Estimated by a model fitted to DFT

We ran estimated DFT-HSE06 on a Pt-on-Si substitution next to Be at an interstitial site in 4H-silicon carbide [P6₃mc, hexagonal] (remark: shallow levels aren't counted) and found that its transition level above valence band (-1/-2) is 2.88 eV.
When interstitial F next to interstitial N in monoclinic HfO2 [P21/c] is calculated with ML-DFT-HSE06 (remark: shallow levels aren't counted), the transition level above valence band (+1/0) is 2.24 eV.
We ran surrogate DFT-HSE06 on a Ba-on-Al substitution next to a P-on-Al substitution in theta-aluminium oxide [C2/m, monoclinic] and found that its binding energy (positive if they attract) (Ba_Al(0) + P_Al(+2) → Ba_Al–P_Al(+2)) is 0.75 eV.